Machine-learning estimates, not calculations

Compound  Method  Remark  Result
BaF$_{2}$(111)/TlErS$_{2}$(0001) stack  ML-predicted r2SCAN+rVV10  -  separation work 0.2 J m⁻²
P42/mnm RuO2(100) on Pnma YAlO3(001)  ML-predicted r2SCAN+rVV10  this method failed a lab check: work of separation  separation work 2.88 J m⁻²
HoHg(110)/ScAlN$_{2}$(100) [wurtzite (11-20)] stack  ML-predicted r2SCAN+rVV10  this method failed a lab check: work of separation  separation work 1.94 J m⁻²
Au(001) in contact with MoB$_{2}$(01$\bar{1}$2)  ML-predicted r2SCAN+rVV10  this method has passed no lab check, and failed one on pairs that react  ideal work of separation (W$_{sep}$) 2.95 J m⁻²
MgAu(100)/β-W(110) stack  ML-predicted r2SCAN+rVV10  -  separation work 3.37 J m⁻²
Ti$_{3}$Ge(101)/Na(111) stack  ML-predicted r2SCAN+rVV10  -  separation work 1.21 J m⁻²
PrH$_{2}$(111)/NbIr$_{3}$(100) stack  ML-predicted r2SCAN+rVV10  -  separation work 3.56 J m⁻²
Sn(100)/As$_{2}$SO$_{6}$(001) stack  ML-predicted r2SCAN+rVV10  this method failed a lab check: work of separation  separation work 0.28 J m⁻²